Predictions of a model fitted to DFT for materials that may not exist (not first-principles results)

compound  space group  theory  density [g/cm3]
trigonal ULu2S5  P-3, trigonal  ML-r²SCAN  6.59
monoclinic GaMg2La2  C2/c, monoclinic  ML-r²SCAN  4.75
hexagonal Al2Pd4LaCa  P-6m2, hexagonal  ML-r²SCAN  6.70
hexagonal Rh6PuP4  P-6, hexagonal  ML-r2SCAN+rVV10  10.1
monoclinic Y2CeNa3Te6  C2/m, monoclinic  ML-r2SCAN+rVV10  5.02
monoclinic C11H18O3S2  C2, monoclinic  ML-r2SCAN+rVV10  1.42
rhombohedral UK2CsBr6  R3, rhombohedral  ML-r2SCAN+U  3.52
monoclinic AuPtSb  C2/m, monoclinic  ML-r²SCAN  14.3
tetragonal Ag2CaBa2  P4/mbm, tetragonal  ML-r²SCAN  4.82
monoclinic CrYGaF6  C2, monoclinic  ML-r2SCAN+U  3.70
triclinic Pb3Cu2ZnCs6Se12  P-1, triclinic  ML-r2SCAN+rVV10  5.20
trigonal HMg11NbO13  P3m1, trigonal  ML-r²SCAN  3.68